Surrogate-model predictions for possibly hypothetical materials

When the (10-11) surface plane of Al2MgPd3 [R-3m, #166] is calculated with ML-r2SCAN meta-GGA, the surface formation energy is 1.4 J/m^2.